ML-HSE06 hybrid DFT predicts that LiLa12Sn2VO24 (R3) has a birefringence magnitude of 0.023.
ML-r2SCAN meta-GGA gives La5Rh2Pt2 (Cmce) a reflectance at 550 nm of 52.8 %.